A fitted model's guesses (not calculations):

GeO4Zn2 [I-42d, no. 122], (110) surface plane / an ML model of the study of adsorption in HSE06+D4 (starting from r²SCAN's structures) / E_ads of OH (HSE06+D4) 1.68 eV
BGe3Hf5 [P6_3/mcm, no. 193], (10-12) surface plane / an ML model of the study of adsorption in HSE06 (starting from r²SCAN's structures) / E_ads(H) from HSE06 -1.22 eV